PbSi4Te4Se (space group R3m) by ML-hybrid DFT (HSE06) -> R (below Eg) 0.430
Pr2Ti3Al2Sn2O16 (space group P-1) by ML-hybrid DFT (HSE06) -> R (below Eg) 0.118
PbFe(CO3)2 (space group P-1) by ML-hybrid DFT (HSE06) -> R (below Eg) 0.089
HoTaSe4 (space group C2/c) by ML-hybrid DFT (HSE06) -> R (below Eg) 0.220
Ac3TaO7 (space group C2221) by ML-hybrid DFT (HSE06) -> R (below Eg) 0.112
Ra2PO3V (space group Pnma) by ML-DFT (r2SCAN) -> R (below Eg) 0.152
danburite (CaSi2B2O8) by ML-hybrid DFT (HSE06) -> R (below Eg) 0.0548
KNiClO6 (space group P312) by ML-hybrid DFT (HSE06) -> R (below Eg) 0.092
LaMnSeO6 (space group C2/c) by ML-r2SCAN+U and HSE06 -> R (below Eg) 0.108
KVO(PO4) (space group P212121) by ML-hybrid DFT (HSE06) -> R (below Eg) 0.0548
SrSnTe2 (space group Cm) by ML-hybrid DFT (HSE06) -> R (below Eg) 0.317
KLi5Cr3H8Cl6 (space group Cmc21) by ML-hybrid DFT (HSE06) -> R (below Eg) 0.085
AgPbF3 (space group Pnma) by ML-DFT (r2SCAN) -> R (below Eg) 0.089
Ba6SnGeSe8 (space group Pm) by ML-r2SCAN and r2SCAN+rVV10 -> R (below Eg) 0.188
BaCeBr6 (space group Fdd2) by ML-r2SCAN and r2SCAN+rVV10 -> R (below Eg) 0.113
ScIn3Ag4Te4S12 (space group P2/c) by ML-hybrid DFT (HSE06) -> R (below Eg) 0.249
SrAlNbO5 (space group C2/c) by ML-hybrid DFT (HSE06) -> R (below Eg) 0.101
Ba18Lu8Co3Sb3O42 (space group P21/m) by ML-hybrid DFT (HSE06) -> R (below Eg) 0.107
Nb3Ge(PO4)6 (space group R3) by ML-hybrid DFT (HSE06) -> R (below Eg) 0.090
Zn4Ta2O9 (space group P-3c1) by ML-r2SCAN+U and HSE06 -> R (below Eg) 0.119
CaH2P2O7 (space group C2/c) by ML-r2SCAN+U and HSE06 -> R (below Eg) 0.0438
Ra3Ge2B6O16 (space group P-1) by ML-DFT (r2SCAN) -> R (below Eg) 0.071
Na2PdSi2O7 (space group C2/c) by ML-hybrid DFT (HSE06) -> R (below Eg) 0.089
La2InSbO7 (space group Imma) by ML-hybrid DFT (HSE06) -> R (below Eg) 0.110
SrSeO3 (space group P21/m) by ML-DFT (r2SCAN) -> R (below Eg) 0.084
MgB2O4 (space group Pbcn) by ML-DFT (r2SCAN) -> R (below Eg) 0.0552
Ba3SrIrO6 (space group R-3c) by ML-DFT (r2SCAN) -> R (below Eg) 0.152
orthorhombic KCaF3 (space group Pnma) by ML-hybrid DFT (HSE06) -> R (below Eg) 0.0274
CsFeH3BP2O10 (space group C2/c) by ML-hybrid DFT (HSE06) -> R (below Eg) 0.0597
MgCdTe2 (space group R3m) by ML-r2SCAN and r2SCAN+rVV10 -> R (below Eg) 0.179
GdPaBi2N2O4 (space group I-42m) by ML-hybrid DFT (HSE06) -> R (below Eg) 0.198
RbEuAsS3 (space group P212121) by ML-hybrid DFT (HSE06) -> R (below Eg) 0.131